Estimated by a model fitted to DFT

crystal  functional  remark  result
P4/mmm NbRu(101) on P63/mmc Pm(0001)  ML-r2SCAN+rVV10  -  separation work 3.33 J m-2
PdTe(0001) with an Y2C(0001) overlayer  ML-r2SCAN+rVV10  -  separation work 3.18 J m-2
Al(111) on scheelite-type PbWO4(101)  ML-r2SCAN+rVV10  this method failed a lab check: a work of adhesion's change between two substrates  ideal work of separation (W_sep) 0.72 J m-2
P-3m1 SrMg2Sb2(0001) on Fm-3m LuN(100)  ML-r2SCAN+rVV10  -  separation work 0.87 J m-2
Im-3m Li(111) on P63/mmc Ti3SiC2(0001)  ML-r2SCAN+rVV10  -  separation work 2.48 J m-2
MgSiAs2(101) with a BaMoO3(110) overlayer  ML-r2SCAN+rVV10  this method failed a lab check: work of separation  separation work 1.24 J m-2
R-3 BaSnF6(01-12) on R-3m LaSb5O12(10-14)  ML-r2SCAN+rVV10  -  separation work 0.74 J m-2
ZnTiO3(0001) with an AlPO4(0001) overlayer  ML-r2SCAN+rVV10  -  separation work 1.99 J m-2
GeF2(011) with a CdTe(110) overlayer  ML-r2SCAN+rVV10  -  separation work 0.21 J m-2
Ru5Si3(110) with a SrTl(110) overlayer  ML-r2SCAN+rVV10  -  separation work 2.54 J m-2
P63/mmc Re(10-10) on I4/mmm Sr2TiO4(001)  ML-r2SCAN+rVV10  this method failed a lab check: work of separation  separation work 1.34 J m-2
TaIr3(110) with a Ta2C(0001) overlayer  ML-r2SCAN+rVV10  -  separation work 6.63 J m-2
TmOI(001) with a cubic TaN(100) overlayer  ML-r2SCAN+rVV10  this method failed a lab check: work of separation  separation work 0.65 J m-2
Cu(110) with a Zr2Ni(110) overlayer  ML-r2SCAN+rVV10  -  separation work 3.72 J m-2
Co2Al9(001) with a TiC(100) overlayer  ML-r2SCAN+rVV10  -  separation work 2.89 J m-2
OsAl2(001) with a ZnRh2O4(100) overlayer  ML-r2SCAN+rVV10  -  separation work 3.63 J m-2
HfH2(101) with a Mo(110) overlayer  ML-r2SCAN+rVV10  -  separation work 3.62 J m-2
ZrPtGe(101) with a NiSb(10-10) overlayer  ML-r2SCAN+rVV10  -  separation work 2.38 J m-2
NaBr(110) with a rhombohedral LaAlO3(10-14) overlayer  ML-r2SCAN+rVV10  -  separation work 0.54 J m-2
Fd-3m ZrMo2(100) on R-3m RbLaO2(0001)  ML-r2SCAN+rVV10  this method failed a lab check: work of separation  separation work 0.46 J m-2
SiO2(101) [P4_12_12] with a CsS(010) overlayer  ML-r2SCAN+rVV10  -  separation work 1.67 J m-2
Fm-3m HfN(100) on P6/mmm NbAu2(10-11)  ML-r2SCAN+rVV10  -  separation work 2.61 J m-2
CsAgO(100) with a MoSe2(0001) overlayer  ML-r2SCAN+rVV10  -  separation work 0.2 J m-2
BaTe3(001) with a Cs2Se3(010) overlayer  ML-r2SCAN+rVV10  -  separation work 0.27 J m-2
PtSe2(0001) with a PdTe(10-10) overlayer  ML-r2SCAN+rVV10  -  separation work 0.36 J m-2
Fe3Si(110) with a TiAl3(001) overlayer  ML-r2SCAN+rVV10  -  separation work 3.73 J m-2
TaS3(10-1) with a TiSi2(021) [Cmcm] overlayer  ML-r2SCAN+rVV10  -  separation work 0.85 J m-2
VP(10-10) with a NbRh3(100) overlayer  ML-r2SCAN+rVV10  -  separation work 4.14 J m-2
trigonal SiO2(01-11) with a β-W(100) overlayer  ML-r2SCAN+rVV10  this method failed a lab check: work of separation  separation work 2.37 J m-2
Fm-3m ZrN(100) on I41md TaAs(103)  ML-r2SCAN+rVV10  -  separation work 1.72 J m-2
Ga(010) on TeO2(101) (paratellurite structure)  ML-r2SCAN+rVV10  this method failed a lab check: a work of adhesion's change between two substrates  ideal work of separation (W_sep) 0.63 J m-2
Cu2CdSnS4(001) with a Co2AlSi2(01-11) overlayer  ML-r2SCAN+rVV10  this method failed a lab check: work of separation  separation work 1.1 J m-2